Output of a DFT surrogate

At the ML-r2SCAN meta-GGA level, AlZn5Cu12Pd6 (space group P4/mmm) shows a second-order elastic constant C12 of 131 GPa.